Crystal; Symmetry; System; Functional; Remark; Result
SrAu2O2; I4_1/amd; Au on the O site (Au_O), in the growth that favours it most; ML-r2SCAN with HSE06 band edges; further charges may be stable; formation energy ΔE_f with the Fermi level at the center of the bandgap 2.54 eV
non-crystalline Se-As-Ge (17 at.% As and 6 at.% Ge, balance Se); -; -; ML-r2SCAN with HSE06's shift; "a learned potential made the glass; this method failed a lab check"; estimated band gap energy by the Tauc method 1.59 eV
SrAu3In; I4mm; -; ML-r2SCAN meta-GGA; -; estimated band gap 0.00 eV
ErAl3Ge3; Immm; -; ML-r2SCAN meta-GGA; -; plasma energy ħω_p 2.87 eV
CuPd(110) on Sc2O3(110) (bixbyite structure); -; -; ML-r2SCAN+rVV10 with HSE06 band edges; -; n-type Schottky barrier 2.74 eV
Ta15Ti2Al4V2; Cmmm; -; ML-r2SCAN meta-GGA; -; K_0 174 GPa
Zr (zirconium); P6_3/mmc; dilute-limit Co incorporation; ML-r2SCAN meta-GGA; -; E_sol relative to the pure solute element 1.00 eV
MnCr2V3(AsO4)6; P1; -; ML-r2SCAN+U; -; effective mass of holes 20.8 m₀
Ru2Pd4GaGe5; P2_1; neutral Ru-site vacancy (V_Ru), Ru-rich; ML-r2SCAN meta-GGA; -; E_f 1.45 eV
Ti (titanium); P6_3/mmc; dilute-limit Cr incorporation; ML-r2SCAN meta-GGA; -; E_sol relative to the pure solute element 0.58 eV
W4MnSi3; I4/mcm; -; ML-r2SCAN meta-GGA; -; shear modulus of elasticity 134 GPa
Ac3ScS6; Pnnm; at 300 K; ML-r2SCAN meta-GGA; -; lattice contribution to thermal conductivity in the isotopically pure limit 1.75 W/(m·K)
β-(Al0.375Ga0.625)2O3/β-AlIn0.5Ga0.5O3 heterojunction, coherently strained to (001)-oriented β-Al0.25In0.25Ga1.5O3; -; -; an ML model of a dielectric-dependent hybrid with spin–orbit coupling; this method failed a lab check; valence band discontinuity ΔE_v (positive if higher in β-Al0.75Ga1.25O3) -0.04 eV
NiCu3; R-3m; -; ML-r2SCAN meta-GGA; -; plasma energy ħω_p 6.60 eV
Gd4SiTe3; P6_3/mmc; -; ML-r2SCAN meta-GGA; -; K_0 62 GPa
LaCaAs2; Cmcm; -; ML-r2SCAN meta-GGA; -; plasma energy ħω_p 3.05 eV
Gd2NaF7; R-3m; -; ML-r2SCAN meta-GGA; without LO-TO splitting; top zone-centre optical mode 476 cm⁻¹
AlAsSb (Sb fraction 0.9375)/In0.625Al0.3125Ga0.0625As heterojunction, coherently strained to (001)-oriented InP; -; -; ML-HSE06 with spin–orbit coupling; this method failed a lab check; valence band discontinuity ΔE_v (positive if higher in AlAs0.0625Sb0.9375) 0.56 eV
Ca4Sb2O; I4/mmm; F on O's site; ML-DD-RSH-CAM; further charges may be stable; transition level ε(+/0) measured from the VBM 1.74 eV
In0.8125Al0.1875As0.5625P0.4375/MgSeTe (Te fraction 0.125) heterojunction, coherently strained to (001)-oriented InP; -; -; ML-HSE06 with spin–orbit coupling; this method failed a lab check; conduction band discontinuity ΔE_c (positive if higher in MgSe0.875Te0.125) 0.73 eV
amorphous Sb87Sn13 oxide; -; -; ML-r2SCAN+rVV10; a learned potential made the glass; ΔE_f -1.46 eV atom⁻¹
Ti2In5 on top of AlGaN2(0001); -; -; ML-r2SCAN with HSE06 band edges; this method failed a lab check; n-type Schottky barrier 1.40 eV
ScGeTe3; P-31m; -; ML-HSE06+D3; -; estimated band gap 1.02 eV
Cd2CuO3; I-42m; -; ML-r2SCAN meta-GGA; -; E_f -0.98 eV atom⁻¹
Co2MnAl; Fm-3m; neutral Al vacancy, Al-rich; ML-r2SCAN meta-GGA; -; E_f 4.05 eV
Ba3Sr3SiIn2; P4_2/mnm; -; ML-r2SCAN meta-GGA; -; E_f -0.41 eV atom⁻¹
crystalline Nb3HfC4 on amorphous ZrO2; -; -; ML-r2SCAN meta-GGA; a learned potential made the glass; work of separation with slabs frozen at the interface geometry 1.91 J/m^2
Sc3Mg7Ag2; R-3m; -; ML-r2SCAN meta-GGA; -; plasma energy ħω_p 3.86 eV
LiTlCdSe3; Cm; -; ML-r2SCAN+rVV10; -; E_f -0.73 eV atom⁻¹
Ba2Ge3Te2WO15; Cm; (40-1) surface; ML-r2SCAN meta-GGA; -; VBM depth below vacuum 6.50 eV
non-crystalline titanium boron oxide (Ti0.92B0.08O1.96); -; -; ML-r2SCAN meta-GGA; a learned potential made the glass; total dielectric constant (electronic + ionic) 29.3
AlAs0.625P0.375/Si0.125Ge0.75Sn0.125 on In0.6875Al0.3125P(110); -; -; ML-HSE06 with spin–orbit coupling; this method failed a lab check; conduction band discontinuity ΔE_c (positive if higher in Si0.125Ge0.75Sn0.125) -0.09 eV